Estimated by a model fitted to DFT

- hexagonal La(0001) on tetragonal Ta2Ni(211): ML-estimated r2SCAN+rVV10 work of separation W_sep 3.04 J/m2